Machine-learning estimates for possibly hypothetical materials (not simulated directly):

With ML-evGW0, we obtain for YGe3N5 (space group P-6m2) a predicted band gap of 2.72 eV.
With ML-r²SCAN, we obtain for the (010) face of orthorhombic Sr3As4 (strontium arsenide) (space group Fdd2) an ionization potential of 3.47 eV.
With ML-r²SCAN, we obtain for non-crystalline Ga6Si52S42 (at.%) (remark: a learned potential made the glass) a static relative permittivity of 8.9.
With ML-r²SCAN+rVV10, we obtain for Ta8Ag4SbTe18 (space group R3m) a predicted band gap of 0.00 eV.
Calculations on rhombohedral Zr2Co3Al intermetallic (space group R-3m) with ML-r²SCAN yield a plasma energy of 3.16 eV.
Calculations on the IrSi/6H-SiC(0001) contact with ML-r²SCAN with HSE06 band edges (remark: this method failed a lab check) yield an n-SBH of 1.65 eV.
With ML-r²SCAN+rVV10 with HSE06 band edges, we obtain for the cubic Al(100)/monoclinic HfS3(001) interface (remark: this method failed a lab check) an n-SBH of 0.22 eV.
Calculations on the cubic TiTc(100)/tetragonal AcOBr(001) interface with ML-r²SCAN+rVV10 with HSE06 band edges (remark: this method failed a lab check) yield an n-SBH of 1.20 eV.